1. tetragonal MoO₂ (101)/AlAs (110) interface: ML-r²SCAN+rVV10 (remark: this method failed a lab check) work of separation 1.18 J/m²